Properties predicted by machine learning (not first-principles results):

ML-r2SCAN run on Al9 Ta1 Ti2 (P4/mmm) finished: plasma frequency = 4.58 eV
ML-DD-RSH-CAM with spin-orbit coupling run on Cd1 Mg2 S4 Sr1 (I-42m) finished: predicted band gap = 4.26 eV
ML-HSE06 run on H4 K2 Mg3 O7 Ta2 (C2) finished: electronic permittivity = 3.16
ML-r2SCAN run on Ge1 O6 Te1 Zn1 (P312), (0001)-oriented surface finished: ionization potential = 7.83 eV
ML-HSE06 run on As1 Pr1 S4 (I4_1/acd), (1 1 2)-oriented surface, from the bulk band edges (remark: 4f levels left out) finished: ionization potential = 6.76 eV
ML-r2SCAN run on Ir (Fm-3m), dilute Ag solute finished: heat of solution from its element = 1.61 eV
ML-r2SCAN run on amorphous Ge47Zn39W14 oxide (remark: a learned potential made the glass) finished: static dielectric constant = 9.8
ML-r2SCAN+rVV10 run on Ca1 Ir1 (P6_3/mmc), (0001)-oriented surface finished: surface energy = 0.96 J/m2
ML-r2SCAN+rVV10 run on F6 H4 N4 Si8 Zn1 (P6_4) finished: hole mass = 2.64 m_e
ML-r2SCAN run on BaTcO3 (P63/mmc), at 300 K finished: isotopically pure lattice thermal conductivity = 6.0 W/(m K)
ML-r2SCAN+rVV10 run on InSe(0001) [P6_3/mmc] deposited on TiO2(112) [I4_1/amd] (remark: this method failed a lab check) finished: work of separation = 0.23 J/m²
ML-r2SCAN with hybrid band edges run on a-Hf0.7Ga0.3O1.85 in contact with 1L WSe2 (remark: a learned potential made the glass; this method failed a lab check) finished: electron barrier = 1.13 eV
ML-r2SCAN run on glassy SiBaTaON (14.8 at.% Si, 14.4 at.% Ba, 10.8 at.% Ta, 37.8 at.% O and 22.2 at.% N) (remark: a learned potential made the glass) finished: formation energy = -2.33 eV/atom
ML-r2SCAN run on Ba3 N3 Rh1 (P6_3/m), (0001)-oriented surface finished: adsorption energy of H by r2SCAN = -0.81 eV
ML-r2SCAN run on O6 Os2 Ti1 (Pmn2_1), V_O⁰ center, O-rich finished: formation energy = 3.94 eV
ML-r2SCAN run on Pt(Mg) alloy at 400 K finished: free energy of segregation to grain boundaries = -0.02 eV
ML-r2SCAN+rVV10 run on As1 Ge1 Te3 (R-3) finished: hole mass = 0.41 m_e
ML-r2SCAN run on MgSnZn (Imma) finished: plasma frequency = 6.16 eV
ML-r2SCAN+rVV10 run on glassy zirconium tantalum lanthanum hafnium oxide (Ta/(Zr+Ta+La+Hf) = 0.21, La/(Zr+Ta+La+Hf) = 0.14, Hf/(Zr+Ta+La+Hf) = 0.12) (remark: a learned potential made the glass) finished: formation energy = -3.57 eV/atom
an ML model of a learned potential run on glassy silicon strontium aluminum oxide (Sr/(Si+Sr+Al) = 0.36, Al/(Si+Sr+Al) = 0.26) finished: density = 3.31 g/cm³
ML-r2SCAN with HSE06 band edges run on TaB2 on a Si(111) substrate (remark: this method failed a lab check) finished: electron barrier = 0.52 eV
ML-HSE06 run on zinc tantalate (P4_2/mnm), F_O center (remark: further charges may be stable) finished: transition level above valence band (0/-1) = 4.18 eV
ML-r2SCAN run on Zr2Be3Ge4 (Pnma), (120) surface finished: work function = 4.29 eV
ML-r2SCAN run on Ru3 Sc1 Zn2 (P-3m1) finished: bulk modulus = 183 GPa
ML-r2SCANh run on Al1 In1 Nb1 O10 Sr2 Ta1 (R3m) finished: static dielectric constant = 38.2
ML-HSE06 run on Au1 Cs1 K2 O2 (Pnma) finished: electronic permittivity = 3.20
ML-r2SCAN+rVV10 run on amorphous Ta42Pb34Hf24 oxide (remark: a learned potential made the glass) finished: density = 8.34 g/cm³
ML-r2SCAN+rVV10 run on C8H32Mg2N2O24 (P-1) finished: shear modulus = 12.4 GPa
an ML model of the study of adsorption in HSE06+D4 (starting from r2SCAN's structures) run on Ag4 Te1 (I4/m), (2 1 1)-oriented surface finished: adsorption energy of N by HSE06+D4 = 2.45 eV
ML-r2SCAN+rVV10 run on Ce(111) on a TiO2(001) (anatase type) substrate (remark: this method failed a lab check) finished: work of separation = 2.44 J/m²
ML-r2SCAN+rVV10 with HSE06 band edges run on Ru(0001) on a scheelite-type CaMoO4(112) substrate finished: electron barrier = 0.81 eV
ML-r2SCAN+rVV10 run on ZrO2(111) [Fm-3m] deposited on BiGaO3(010) [Pcca] (remark: this method failed a lab check) finished: work of separation = 0.28 J/m²